This document contains no calculations or measurements, only machine-learned estimates of what each named method would give. Some random noise has been added.

The predicted binding energy (energy released on pairing) for neutral defects for F on Se's site next to interstitial Ta in zinc-blende ZnSe (F-43m), using ML-estimated HSE06, is about 1.5 eV.
If ML-estimated HSE06 is used for the dopant-decorated vacancy GeInV in diamond cubic Si (Fd-3m), the resulting total binding energy (energy released on assembling the neutral cluster from isolated neutral defects) is about 2.3 eV.
Q: What is the ML-estimated HSE06 vacancy-dopant cluster binding energy (amount by which the neutral cluster lies below all its isolated neutral parts) for a vacancy decorated with one Be and two S on adjacent substitutional sites in diamond cubic Si (Fd-3m)? A: about 7.4 eV.
For a substitutional In dopant neighboring interstitial Ag (In_Ge–Ag_i) in germanium, we find the ML-estimated HSE06 Eb for neutral defects (positive means attraction) to be 1.33 eV.
